Estimates for ideal, clean interfaces

According to ML-predicted r2SCAN+rVV10, Cmcm Pd3Te2(110) on Fm-3m Au(111) has a work of separation of 1.77 J/m².
According to ML-predicted r2SCAN+rVV10, a film of MnSb (10-10) on ferroelectric orthorhombic HfO2 (110) (remark: this method failed a lab check: work of separation) has a work of separation of 0.85 J/m².
According to ML-predicted r2SCAN+rVV10, a film of CaTi2O4 (001) on ScSb (100) has a work of separation of 1.22 J/m².
At the ML-predicted r2SCAN+rVV10 level, a film of Ba2ZrS4 (001) on ZnSnAs2 (110) shows a work of separation of 0.46 J/m².
According to ML-predicted r2SCAN+rVV10, a film of FeB (210) on Sb2Se3 (100) (remark: this method failed a lab check: work of separation) has a work of separation of 1.12 J/m².
At the ML-predicted r2SCAN+rVV10 level, a film of Ni2Si (100) on CaF2 (111) (remark: this method failed a lab check: work of separation) shows a work of separation of 1.08 J/m².
According to ML-predicted r2SCAN+rVV10, a film of TaNi3 (100) on Nb2Se (100) has a work of separation of 2.94 J/m².
According to ML-predicted r2SCAN+rVV10, a film of LiRhO2 (0001) on hexagonal GaN (10-10) has a work of separation of 1.54 J/m².